These calculated values have been blurred a little, so none is exact.

Within the approximate r2SCAN meta-GGA approximation, the maximum saddle-point energy of jumps in which the solute moves for vacancy-assisted diffusion of substitutional C on Ge sites in germanium (q=-2) takes the value 2.4 eV.
If approximate HSE06 hybrid DFT is used for F migration by the vacancy mechanism in GeO2 (P3121, α-quartz, on O's site, paired with a vacancy of O, charge +1), the resulting maximum saddle-point energy of jumps in which the solute moves is 2.5 eV.
The short answer is that the approximate r2SCAN meta-GGA maximum saddle-point energy of jumps in which the solute moves for Te migration by the vacancy mechanism in BAs (F-43m, zinc-blende, on As's site, paired with a vacancy of As, charge -2) (remark: In r2SCAN the search met a form with two or more host atoms on other elements' sites, 8.0 eV under the path's top; The r2SCAN search in 64 sites also met a path whose top is at only about 7.8 eV; The program warned of excitonic_instability at the lowest form or on the highest hop, so an electronic state may not be the lowest) is about 6.8 eV.
If approximate r2SCAN meta-GGA is used for vacancy-assisted diffusion of substitutional Pt on Ir sites in iridium, the resulting maximum saddle-point energy of jumps in which the solute moves is about 1.34 eV.
The table lists the approximate HSE06 hybrid DFT maximum saddle-point energy of jumps in which the solute moves for vacancy-assisted diffusion of substitutional Ti on Al sites in aluminum arsenide (q=-2) as about 0.93 eV.
In this work, the maximum saddle-point energy of jumps in which the solute moves for Re migration by the vacancy mechanism in Al (Fm-3m, fcc, on Al's site, paired with a vacancy of Al) (remark: The lowest form has the vacancy as far from the guest as the definition allows, so they may repel, and be kept together only by the definition) at the approximate r2SCAN meta-GGA level is 3.08 eV.
Method: approximate r2SCAN meta-GGA; property: maximum saddle-point energy of jumps in which the solute moves; structure: vacancy-assisted diffusion of substitutional N on O sites in gallium oxide (C2/m, #12, β-phase, q=-1); value: about 4.00 eV.
Going by approximate r2SCAN meta-GGA, the maximum saddle-point energy of jumps in which the solute moves for Al migration by the vacancy mechanism in InP (F-43m, zinc-blende, on In's site, paired with a vacancy of In, charge -3) should be 2.1 eV.
At the approximate HSE06 hybrid DFT level, the maximum saddle-point energy of jumps in which the solute moves for vacancy-assisted diffusion of substitutional B on C sites in carbon (Fd-3m, #227, diamond-cubic, q=-2, unpaired electrons: 1) is about 1.25 eV.
The predicted maximum saddle-point energy of jumps in which the solute moves for vacancy-assisted diffusion of substitutional Mn on Ru sites in ruthenium, using approximate r2SCAN meta-GGA, is 1.1 eV.
For N migration by the vacancy mechanism in C (Fd-3m, diamond-cubic, on C's site, paired with a vacancy of C, charge 0, unpaired electrons: 1), the maximum saddle-point energy of jumps in which the solute moves at the approximate HSE06 hybrid DFT level of theory is about 4.8 eV.
